Calculated results with some random noise added

An extra, interstitial H atom beside C in place of one O atom in alpha-quartz SiO2 [P3221] was studied in approximate HSE06, where its defect-pair binding energy for C_O(0) + H_i(-1) → C_O–H_i(-1) equals 4.97 eV.

Within approximate HSE06, a complex of gallium on the silicon site and a selenium atom occupying a silicon site in diamond cubic Si [Fd-3m] is found to have a thermodynamic charge transition level (+1/0) from the valence band of 1.33 eV.

Within approximate HSE06, a complex of the F interstitial and a single N atom replacing O at nearest-neighbour separation in crystalline InGaZnO4, with Ga and Zn ordered in rows (remark: N_O–F_i(+2) can rearrange into a lower defect; N_O–F_i can rearrange into a lower defect; the host may rearrange around N_O(+3); N_O(+3) may not be converged; F_i can rearrange into a lower defect) is found to have a complex binding energy for total charge +2 of 1.47 eV.

Within approximate HSE06, the nearest-neighbour pair of one F atom in place of a host O atom and an extra O atom between lattice sites in cubic Y2O3 (remark: the host may rearrange around F_O–O_i(0)) is found to have a binding energy, neutral complex from neutral partners of 3.26 eV.

The B_Ga substitutional defect as a nearest neighbour of one Sn atom in place of a host Ga atom in zinc-blende GaAs was studied in approximate HSE06, where its pair binding energy (B_Ga(0) + Sn_Ga(+1) → B_Ga–Sn_Ga(+1)) equals 0.04 eV.

Within approximate r2SCAN, He on interstitial sites in Au (fcc) (remark: The final single points moved r2SCAN's barrier by -0.08 eV, so it depends on the k-points, or on which electronic state a run finds) is found to have a migration barrier (in all three dimensions) of 0.71 eV.

Within approximate HSE06, substitutional Sn on the Ga site and Al at a site normally held by Ga side by side in beta-Ga2O3 [C2/m] is found to have a pair binding energy (Al_Ga(0) + Sn_Ga(+1) → Al_Ga–Sn_Ga(+1)) of 0.27 eV.

Within approximate HSE06, Al on Si's site next to interstitial O in 4H-SiC is found to have a thermodynamic charge transition level (+1/0) from the valence band of 0.35 eV.

Within approximate HSE06, beryllium substituting for gallium next to a vacancy on the arsenic site in In0.5Ga0.5As, with In and Ga in alternate (001) planes (the real alloy is mostly random) is found to have a E_B (neutral) of 0.99 eV.

Within approximate HSE06, a complex of F replacing an O atom and a H interstitial in zircon-type HfSiO4 is found to have a binding energy of the pair in charge state +2 of -0.46 eV.

Within approximate HSE06, substitutional P on the Te site adjacent to Cl substituting for Te in zinc-blende ZnTe is found to have a binding energy, neutral complex from neutral partners of 2.89 eV.

Al(i)(+3) in polar orthorhombic HfO2 was studied in approximate r2SCAN (remark: 1 of the search's elastic bands or relaxations gave no result, which could hide a lower path), where its migration energy (along [0 0 1]) equals 2.09 eV.